formula  method  remark  rigid work of separation [J/m²]
film of Lu3Sc on a-Al2O3  ML-DFT-r2SCAN  a learned potential made the glass  4.50